Task: estimate the ML-HSE06 result for O vacancy in Ni2MnSnO6 (R3) (remark: further charges may be stable).
Answer: E(+1/0) - E$_{VBM}$ 1.55 eV